Estimates from a network trained on simulations for possibly hypothetical materials:

[ML-r2SCAN+rVV10 with HSE06 band edges] ML ZrS2/Cu(110) (remark: this method failed a lab check): ΦBn = 0.35 eV
[ML-r2SCAN] amorphous Lu0.81La0.19Ox (remark: a learned potential made the glass): static dielectric constant = 17.2
[ML-r2SCAN+rVV10] P2O3 homobilayer (remark: this method failed a lab check): work of separation W_sep = 0.211 J m⁻²
[ML-r2SCAN] K2S6SbTa (P23, #195): direction-averaged phonon thermal conductivity of the isotopically pure crystal at 300 K from the Boltzmann transport equation with r2SCAN = 0.37 W m-1 K-1
[ML-r2SCAN+rVV10 with HSE06 band edges] rock salt-structured NaF(110) with an Ir(001) overlayer: ΦBn = 3.98 eV
[ML-HSE06 + spin-orbit coupling] junction between In0.5625Ga0.4375As and In0.3125Ga0.6875As0.9375P0.0625 grown on InP(001) (remark: this method failed a lab check): ΔEv (In0.5625Ga0.4375As relative to In0.3125Ga0.6875As0.9375P0.0625) = -0.05 eV
[ML-r2SCAN+rVV10] H3RuZr(110) surface (Pm-3m, #221): E_surf = 1.23 J m⁻²
[ML-r2SCAN] amorphous Sr0.69Si0.27Mg0.04O1.27 (remark: a learned potential made the glass): ΔEf = -3.12 eV atom⁻¹
[ML-r2SCAN] LiSmW2O8 (I-4), (310) surface (remark: 4f levels left out): VBM depth below vacuum = 7.66 eV
[ML-r2SCAN+rVV10] sinoite-structured Si2N2O(010) with a Li(110) overlayer (remark: this method failed a lab check): W_sep = 2.44 J m⁻²
[ML-r2SCAN] Ca6Ni2Si7 (C2/m, #12): estimated Eg = 0.00 eV
[ML-r2SCAN] U2Mn (C2/m), (201) surface: work function φ = 3.49 eV
[ML-HSE06] Mn2S6Ti(0001) surface (P-3m1, #164), from the bulk band edges: VBM depth below vacuum = 6.13 eV
[ML-r2SCAN on a learned potential's paths] HfO6SbSc (P312, #149), V_{Sb} migration, ion charge: 3, path: the easiest: migration energy barrier = 2.85 eV
[ML-r2SCAN] amorphous Ga0.71Ti0.29O1.65 (remark: a learned potential made the glass): estimated band gap Eg including band-tail states = 3.19 eV
[ML-r2SCAN] CrNi4Pd3 (Pmmm): intraband plasma frequency = 4.33 eV
[ML-r2SCAN] In2Ni3Pt2Rh4Sn (Pmmn, #59): E_form = -0.25 eV atom⁻¹
[ML-r2SCAN] NiPd2(012) surface (Pnma, #62): work function φ = 4.77 eV
[ML-r2SCAN] K2Se9Y6 (P-31m, #162): incompressibility = 38.1 GPa
[ML-r2SCAN on a learned potential's paths] Bi2C (P-3, #147), V_{C} migration, path: the easiest: migration energy barrier = 1.73 eV
[ML-r2SCANh] Ac24Al7N32Y (P1, #1): E_form = -1.36 eV atom⁻¹
[ML-r2SCAN+U and HSE06] Cr2NiO4 (P4_32_12, #96): static dielectric constant κ = 9.5
[ML-r2SCAN] Ti4Be5Bi3 (P2/m): G-modulus = 40.7 GPa
[ML-r2SCAN+rVV10] SrPb2SSe2 (P-3m1): incompressibility = 54 GPa